# A fitted model's guesses

When La₂Fe₂Te (space group C2/m, no. 12) is calculated with ML-r²SCAN, the lowest plasmon is 12.9 eV.
When In3GeTe2 (space group P-3m1) is calculated with ML-r2SCAN+rVV10, the lowest plasmon is 14.1 eV.
When ScPt₂Ir₂ (space group Cmmm, no. 65) is calculated with ML-r²SCAN, the lowest plasmon is 12.9 eV.
When RaNbV2O8 (space group P-3m1) is calculated with ML-r2SCAN+U, the lowest plasmon is 0.9 eV.
When Sc4Rh3Pd (space group P4/mmm) is calculated with ML-r²SCAN, the lowest plasmon is 10.9 eV.
When La₃In (space group R3̄m, no. 166) is calculated with ML-r²SCAN, the lowest plasmon is 10.7 eV.
When YRh₂Ga₉ (space group P6/mmm, no. 191) is calculated with ML-r²SCAN, the lowest plasmon is 14.7 eV.
We ran ML-r²SCAN on Sr3In2Ge3 (space group Cmcm) and found that its lowest plasmon is 12.0 eV.
When BaAu₅Sb₂ (space group Immm, no. 71) is calculated with ML-r²SCAN, the lowest plasmon is 10.7 eV.
We ran ML-r²SCAN on HfTiSb (space group I4/mmm, no. 139) and found that its lowest plasmon is 17.9 eV.
When La₂Ni₃PdSn₄ (space group P4̄m2, no. 115) is calculated with ML-r²SCAN, the lowest plasmon is 13.2 eV.
When La₄Tl₃Co₅Mo₂Rh (space group I4̄, no. 82) is calculated with ML-r²SCAN, the lowest plasmon is 12.2 eV.
We ran ML-r²SCAN on Co2MnN3 (space group Cc) and found that its lowest plasmon is 10.7 eV.
When Mg6GaSn5 (space group Immm) is calculated with ML-r²SCAN, the lowest plasmon is 12.9 eV.
When AgPdMnSe4 (space group Imma) is calculated with ML-r²SCAN, the lowest plasmon is 18.5 eV.
When YRh₂Ge₂ (space group I4/mmm, no. 139) is calculated with ML-r²SCAN, the lowest plasmon is 15.7 eV.
When La₂Rh₄GaGe₃ (space group P4̄m2, no. 115) is calculated with ML-r²SCAN, the lowest plasmon is 14.5 eV.
We ran ML-r²SCAN on Ba₂PdSn₄Ga₃ (space group P4̄m2, no. 115) and found that its lowest plasmon is 11.8 eV.
We ran ML-r2SCAN+rVV10 on Y₂₈Mg₅Ga₇P₇N₁₀ (space group Cmcm, no. 63) and found that its lowest plasmon is 14.6 eV.
We ran ML-r²SCAN on Ba₉Ca₂MgGa₉ (space group P3̄m1, no. 164) and found that its lowest plasmon is 9.5 eV.
We ran ML-r²SCAN on HfRhGa (space group P6̄2m, no. 189) and found that its lowest plasmon is 16.3 eV.
When Ba₅Se₄Ag (space group P4/mmm, no. 123) is calculated with ML-r²SCAN, the lowest plasmon is 2.2 eV.
We ran ML-r²SCAN on Mg₂ZrRh₂ (space group Cc, no. 9) and found that its lowest plasmon is 12.5 eV.
We ran ML-r²SCAN on Ca₂AgSn (space group P4/mmm, no. 123) and found that its lowest plasmon is 11.2 eV.